Cs<sub>3</sub>CoO<sub>3</sub> [Cmcm] / ML-r²SCAN+U+rVV10 / electron band mass 10.1 m0
CsK<sub>2</sub>Ho(PO<sub>4</sub>)<sub>2</sub> [P-3m1], substitutional Ni on the Ho site, at the chemical potential limit most favorable to the defect / ML-r²SCAN with HSE06 band edges (remark: further charges may be stable) / defect formation enthalpy with the Fermi energy at midgap -0.36 eV
Pd<sub>4</sub>Si (113) surface [P-1] / ML-RPBE / electron work function 4.73 eV
Rb<sub>2</sub>CaH<sub>4</sub>(001) [I4/mmm] covered by CuAlO<sub>2</sub>(01-12) [R-3m] / ML-r²SCAN+rVV10 with HSE06 band edges / valence band offset (film relative to the substrate) 1.05 eV
Cu(111) [Fm-3m]/NdScO<sub>3</sub>(001) [Pnma] stack / ML-r²SCAN+rVV10 with HSE06 band edges (remark: this method failed a lab check; 4f levels left out) / n-type barrier height 2.77 eV
Ir [Fm-3m], dilute Au solute / ML-r2SCAN / solution enthalpy referenced to the pure solute element 1.44 eV
amorphous Ga25S75 / ML-r²SCAN+D3 (remark: a learned potential made the glass) / formation energy per atom -0.31 eV per atom
monolayer WSSe (S side down) on NiSi2(110) / ML-r²SCAN+rVV10 / work of separation without relaxation 0.36 J/m²
R-3c In5Cl9(01-12) on P21/c Pb2O3(10-1), fit 2 / ML-r²SCAN+rVV10 with HSE06 band edges / valence band offset (film relative to the substrate) -0.31 eV
GaTe(20-1) [C2/m] covered by Cu<sub>3</sub>VS<sub>4</sub>(100) [P-43m] / ML-r²SCAN+rVV10 (remark: this method failed a lab check) / work per unit area to separate the interface into two free surfaces 0.51 J/m²
Bi<sub>2</sub>In<sub>4</sub>S<sub>9</sub>(001) [P2<sub>1</sub>/m] covered by SiSe<sub>2</sub>(010) [Ibam] / ML-r²SCAN+rVV10 with HSE06 band edges / valence band offset (film relative to the substrate) -0.33 eV
ZnIn<sub>3</sub>As<sub>3</sub>Te [Cm] / ML-r²SCAN+rVV10 / electron band mass 0.053 m0
Ti<sub>4</sub>Zn<sub>3</sub>CuAg<sub>8</sub>O<sub>16</sub> [P2] / ML-r2SCAN / shear elastic modulus 33.7 GPa
NaBiO<sub>3</sub>(0001) [R-3] covered by SrO(100) [Fm-3m] / ML-r²SCAN+rVV10 (remark: this method failed a lab check) / work per unit area to separate the interface into two free surfaces 0.59 J/m²
Sr<sub>7</sub>SnNb<sub>16</sub>O<sub>48</sub> [Fmm2] / ML-r²SCANh / predicted bandgap energy 2.89 eV
A15 W, Mo as a dilute alloying solute / ML-r2SCAN / solution enthalpy referenced to the pure solute element 0.04 eV